Machine-learning estimates, not calculations

formula, space group, system, functional, result
wurtzite BeO, -, "Pd interstitial, q = +2", ML-estimated r2SCAN, kinetic barrier to long-range diffusion 1.34 eV
La2O3, P-3m1, "migration of interstitial Cl, hexagonal, charge +1", estimated r2SCAN, diffusion barrier 1.2 eV
Ga2O3, -, "Si_O bound to a nearest-neighbour O vacancy carrying total charge -2, β-phase", estimated r2SCAN, migration barrier 3.78 eV
MoS2, P63/mmc, "W in interstitial configuration carrying total charge 0, bulk 2H", ML-predicted r2SCAN, long-range migration barrier 1.42 eV
monoclinic ZrO2, -, Zn interstitial in the 0 charge state, surrogate HSE06, activation energy for migration 2.17 eV
Y3Al5O12, -, "interstitial Cr atoms in charge state +2, garnet", ML-r2SCAN, long-range migration barrier 0.9 eV
TiO2, I41/amd, "diffusing Mn interstitials [0], anatase", ML-estimated r2SCAN, activation energy for migration 0.72 eV
GeO2, -, "mobile interstitial H in the -1 charge state, rutile", ML-predicted r2SCAN, migration barrier 0.85 eV